Machine-learning estimates, not calculations

At the surrogate DFT-HSE06 level, a carbon–lithium defect pair (Cᵢ–Li_Ga) in alpha-gallium nitride shows an Eb for EF at the VBM (positive means attraction) of 3.21 eV.

At the ML-estimated DFT-HSE06 level, an oxygen–yttrium defect pair (Oᵢ–Y_Al) in wurtzite aluminum nitride (space group P6₃mc, hexagonal) shows an Eb for Y_Al⁰ + Oᵢ⁺ ⇌ (Y_Al-Oᵢ)⁺ (positive means attraction) of 0.58 eV.

At the estimated DFT-HSE06 level, an oxygen–magnesium defect pair (O_C–Mg_C) in 4H-silicon carbide (space group P6₃mc, hexagonal) shows an Eb for Mg_C²⁻ + O_C²⁺ ⇌ (Mg_C-O_C)⁰ (positive means attraction) of 2.72 eV.

According to ML-estimated DFT-HSE06, a carbon–phosphorus defect pair (Cᵢ–P_As) in CuAu-type In₀.₅Ga₀.₅As (alloy with ordered site occupancy) has an Eb for P_As⁰ + Cᵢ²⁺ ⇌ (P_As-Cᵢ)²⁺ (positive means attraction) of 0.51 eV.

According to surrogate DFT-HSE06, a phosphorus–magnesium defect pair (P_O–Mg_Ga) in β-gallium oxide (space group C2/m, monoclinic) has an Eb for neutral defects (positive means attraction) of 2.01 eV.

At the ML-predicted DFT-HSE06 level, interstitial Fe next to interstitial K in C (space group Fd-3m) shows an Eb for neutral defects (positive means attraction) of 2.5 eV.

According to estimated DFT-HSE06, As on O's site next to N on O's site in monoclinic ZrO2 (space group P21/c) has an Eb for As_O³⁺ + N_O⁻ ⇌ (As_O-N_O)²⁺ (positive means attraction) of 2.45 eV.

According to ML-predicted DFT-HSE06, an yttrium–indium defect pair (Y_Zr–In_Si) in zircon (ZrSiO₄) has an Eb for EF at midgap (positive means attraction) of -0.36 eV.

At the ML-estimated DFT-HSE06 level, a tellurium–molybdenum defect pair (Te_O–Mo_Hf) in baddeleyite-type hafnium oxide shows an Eb for neutral defects (positive means attraction) of 0.84 eV.

At the ML-predicted DFT-HSE06 level, a sodium–lithium defect pair (Naᵢ–Liᵢ) in alpha-quartz silica (space group P3₂21, trigonal) shows an Eb for neutral defects (positive means attraction) of 3.48 eV.

According to ML-predicted DFT-HSE06, an iron–hafnium defect pair (Feᵢ–Hf_Ge) in argutite (germanium dioxide) has an Eb for Hf_Ge⁰ + Feᵢ³⁺ ⇌ (Hf_Ge-Feᵢ)³⁺ (positive means attraction) of 0.22 eV.

At the estimated DFT-HSE06 level, a vacancy–boron defect pair (V_Sr–B_Ti) in antiferrodistortive strontium titanate shows an Eb for B_Ti⁰ + V_Sr⁰ ⇌ (B_Ti-V_Sr)⁰ (positive means attraction) of 0.79 eV.

At the ML-DFT-HSE06 level, Te on Ge's site next to interstitial Li in diamond-cubic Ge (space group Fd-3m) shows an Eb for Te_Ge²⁺ + Liᵢ⁺ + 2 e⁻ ⇌ (Te_Ge-Liᵢ)⁺ (positive means attraction) of 0.06 eV.

At the surrogate DFT-HSE06 level, Fe on Hf's site next to Y on Hf's site in HfZrO4 (space group Pc) (an ordered alloy) shows an Eb for neutral defects (positive means attraction) of 0.51 eV.

According to ML-predicted DFT-HSE06, a carbon–tantalum defect pair (Cᵢ–Ta_Al) in alpha-alumina (space group R-3c, rhombohedral) has an Eb for Ta_Al⁻ + Cᵢ²⁻ ⇌ (Ta_Al-Cᵢ)³⁻ (positive means attraction) of 1.44 eV.

At the ML-predicted DFT-HSE06 level, Ca on B's site next to Ge on B's site in cubic BAs (space group F-43m) shows an Eb for EF at midgap (positive means attraction) of 0.35 eV.

At the ML-predicted DFT-HSE06 level, a silicon–silicon defect pair (Si_Ca–Si_Ca) in fluorite calcium fluoride shows an Eb for Si_Ca⁰ + Si_Ca⁰ ⇌ (Si_Ca-Si_Ca)⁰ (positive means attraction) of 2.08 eV.

According to ML-DFT-HSE06, a silicon–lithium defect pair (Si_Al–Li_Al) in cubic aluminum arsenide has an Eb for Li_Al⁻ + Si_Al⁺ ⇌ (Li_Al-Si_Al)⁰ (positive means attraction) of 0.5 eV.

At the ML-estimated DFT-HSE06 level, interstitial Co next to interstitial O in cubic Sc2O3 (space group Ia-3) shows an Eb for neutral defects (positive means attraction) of 4.4 eV.

At the ML-predicted DFT-HSE06 level, a silicon–arsenic defect pair (Si_Te–As_Te) in zinc-blende cadmium telluride (space group F-43m, cubic) shows an Eb for neutral defects (positive means attraction) of 0.19 eV.

At the ML-estimated DFT-HSE06 level, a strontium–magnesium defect pair (Sr_Ga–Mg_Ga) in IGZO (space group P2/m, monoclinic) (alloy with ordered site occupancy) shows an Eb for Mg_Ga⁻ + Sr_Ga⁺ ⇌ (Mg_Ga-Sr_Ga)⁰ (positive means attraction) of 0.62 eV.

According to estimated DFT-HSE06, a rhenium–magnesium defect pair (Re_Hf–Mg_Hf) in zircon-type hafnium silicate has an Eb for Mg_Hf²⁻ + Re_Hf⁰ ⇌ (Mg_Hf-Re_Hf)²⁻ (positive means attraction) of 0.08 eV.

At the ML-predicted DFT-HSE06 level, an oxygen–phosphorus defect pair (Oᵢ–P_N) in beta-silicon nitride shows an Eb for EF at midgap (positive means attraction) of 1.33 eV.

At the surrogate DFT-HSE06 level, C on Si's site next to Ga on Ge's site in zinc-blende SiGe (space group F-43m) (an ordered alloy) shows an Eb for neutral defects (positive means attraction) of 0.24 eV.